Rough figures, taken from calculations and perturbed at random.

Our approximate r2SCAN estimate of the E<sub>rel</sub> (lowest found at r = 4.4 Å, q = -3, zero at the nearest pair) for the N<sub>O</sub>–Ca<sub>Zr</sub> pair in monoclinic zirconium dioxide is about -0.33 eV.
The approximate r2SCAN+rVV10 with HSE06 band edges number for the p-type Schottky barrier height of the hexagonal Ti<sub>2</sub>AlN(0001)/tetragonal InGaSb<sub>2</sub>(100) [zincblende (110)] contact (remark: this method failed a lab check: a barrier's change between two metals on one substrate) is 0.1 eV.
If approximate r2SCAN is used for the a-ZrO<sub>2</sub>/crystalline Ti<sub>3</sub>Ta interface (remark: a learned potential made the glass), the resulting unrelaxed W<sub>ad</sub> is about 5.02 J/m2.
The approximate HSE06 functional places the binding energy (N<sub>O</sub><sup>+3</sup> + Cu<sub>i</sub><sup>+2</sup> ⇌ (N<sub>O</sub>-Cu<sub>i</sub>)<sup>+5</sup>, > 0 is attractive) for the Cu<sub>i</sub>–N<sub>O</sub> pair in α-aluminum oxide (remark: N_O–Cu_i(+5) may not be converged) at about -1.92 eV.
In the approximate HSE06 description of V<sub>O</sub>-mediated F<sub>O</sub> diffusion in rhombohedral LAO (No. 167, q = +1) (remark: At the highest saddle the closed shell isn't the lowest electronic state), the three-dimensional migration energy is 3.3 eV.
Estimated three-dimensional migration energy for H diffusing interstitially in zinc(II) selenide (q = +1) (approximate HSE06): about 0.14 eV.
For the V<sub>Si</sub>–B<sub>Si</sub> pair in zinc-blende SiGe (an ordered alloy) (remark: B_Si–v_Si(-3) can rearrange into a lower defect; B_Si–v_Si can rearrange into a lower defect; B_Si(-1) can rearrange into a lower defect), the binding energy (Fermi level at the conduction band minimum, > 0 is attractive) expected from approximate HSE06 is about -0.4 eV.
If you need the partitioning energy (bulk In<sub>0.5</sub>Al<sub>0.5</sub>As minus bulk In<sub>0.5</sub>Ga<sub>0.5</sub>As) for Sn substituting for Al, Ga or In at the In<sub>0.5</sub>Al<sub>0.5</sub>As/In<sub>0.5</sub>Ga<sub>0.5</sub>As(001) interface (1.44×10¹⁴ per cm²), approximate HSE06 gives about 0.17 eV.
Approximate r2SCAN+rVV10 | PdSe<sub>2</sub> monolayer on a NbS<sub>2</sub> electrode | work per unit area to rigidly separate the interface | about 0.21 J/m2
The approximate HSE06 data give the (0/−1) acceptor level above the valence band for Be on C's site next to Be on C's site in C (Fd-3m) as about 1.1 eV.
The value we adopt for the approximate r2SCAN metastable (−1/−2) double acceptor level above the valence band of the C<sub>As</sub>–C<sub>As</sub> pair in zinc-blende boron arsenide is about 0.15 eV.
In the case of 1L-HfSeS/1L-ZrSSe, the electron barrier from the bottom layer into the top layer from approximate r2SCAN+rVV10 with HSE06 band edges is -0.10 eV.
We report the approximate r2SCAN with HSE06 band edges p-type Schottky barrier height for the CdS(000-1)/Fe<sub>3</sub>Si interface (remark: this method failed a lab check: a barrier's change between two contacts on one III–V crystal; this method failed a lab check: a barrier's change between two nitrides or other such compounds on Si or Ge) as 1.90 eV.
The approximate dielectric-dependent hybrid+SOC hole barrier from the first layer into the second layer for the interface of K<sub>0.5</sub>Ag<sub>0.5</sub>Nb<sub>0.75</sub>Sb<sub>0.25</sub>O<sub>3</sub> with NaNb<sub>0.5</sub>Sb<sub>0.5</sub>O<sub>3</sub> grown on K<sub>0.5</sub>Ag<sub>0.5</sub>Nb<sub>0.75</sub>Sb<sub>0.25</sub>O<sub>3</sub>(001) is 0.50 eV.
The approximate HSE06 number for the binding energy (neutral defects, > 0 is attractive) of the Zn<sub>Ga</sub>–B<sub>Ga</sub> pair in gallium(III) nitride is about 0.52 eV.
The hole barrier from the film into the substrate obtained with approximate r2SCAN+rVV10 with HSE06 band edges for an orthorhombic LaScO<sub>3</sub>(100)/orthorhombic Bi<sub>2</sub>MoO<sub>6</sub>(100) heterostructure is about 0.4 eV.
